1. CaMgPbBr6 (space group P1): ML-r²SCAN+rVV10 hole mass 2.03 m_e
2. Cs3Sr2NpSe6 (space group C2/m): ML-r²SCAN+rVV10 mean electron effective mass 4.3 electron masses
3. K4VP2S9 (space group Pna21): ML-r²SCAN and r²SCAN+rVV10 static dielectric constant 7.4
4. ScPd3(111)/barium orthostannate (001): ML-r²SCAN+rVV10 with HSE06 band edges (remark: this method failed a lab check) electron barrier 0.72 eV
5. iron(110)/yttrium phosphate (100) stack: ML-r²SCAN+rVV10 with HSE06 band edges electron barrier 3.46 eV
6. Sc2HfS4 (space group Cmmm): ML-r2SCAN formation energy -2.02 eV per atom
7. calcium(111)/ruthenium dioxide (110) stack: ML-r²SCAN+rVV10 (remark: this method failed a lab check) work of separation 3.95 J/m²
8. Pnma SrCO3(101) on R-3m RbHoSe2(0001), fit 2: ML-r²SCAN+rVV10 with HSE06 band edges (remark: 4f levels left out) valence offset (film less substrate) -4.52 eV
9. La2MnZrS6 (space group P21/c): ML-r²SCAN+rVV10 mean lattice thermal conductivity with one isotope of each element at 300 K by the Boltzmann equation in r2SCAN 1.60 W/(m K)
10. Pt host with Te solute at T = 550 K: ML-r2SCAN free energy of segregation to grain boundaries -0.77 eV
11. MoTa on amorphous ZrO2 with 2 O/nm² between them: ML-r2SCAN (remark: a learned potential made the glass) unrelaxed work of separation 3.40 J/m²
12. Pr4Ho2MgZn2O12 (space group P21): ML-r2SCAN static dielectric constant 21.1
13. Sr(N3)P (space group P-6m2): ML-PBE0 static dielectric constant 8.3
14. Ca8Zr2Tc4GePt2 (space group P4mm): ML-r2SCAN bulk modulus 51.3 GPa
15. Ti3Mo2GeC4 (space group P63/mmc), (10-12) surface: ML-PBEsol surface energy 2.36 J/m²
16. Ir3Co (space group Cmcm), migration of the Ir vacancy, path: the easiest: ML-r²SCAN on a learned potential's paths migration barrier 2.14 eV
17. Ni host with Zn solute at T = 850 K: ML-r2SCAN free energy of segregation to grain boundaries -0.17 eV
18. Pd2Ga on AlAs(001): ML-r2SCAN interface energy 0.81 J/m²
19. a-(In2O3)0.575(WO3)0.236(GeO2)0.094(SiO2)0.094: ML-r2SCAN (remark: a learned potential made the glass) static dielectric constant 15.3
20. a-(HfO2)0.83(Ga2O3)0.123(La2O3)0.047: ML-r²SCAN with HSE06's shift (remark: a learned potential made the glass; this method failed a lab check) estimated Tauc gap 5.36 eV
21. Au host with Ta solute at T = 600 K: ML-r2SCAN free energy of segregation to grain boundaries -0.16 eV
22. a-Si50B50 (density 2.195 g/cm³): ML-r²SCAN+rVV10 (remark: a learned potential made the glass) formation energy 0.33 eV/atom
23. NaSrP (space group P4/nmm), v_{P} center: ML-r²SCAN with HSE06 band edges (remark: further charges may be stable) transition level above valence band (+1/0) 1.83 eV
24. Hg0.375Cd0.625Se0.5625Te0.4375/MgSeTe (Te content 87.5%), pseudomorphic on CdTe(001): ML-HSE06 with spin–orbit coupling (remark: this method failed a lab check) hole barrier from the first layer into the second 0.62 eV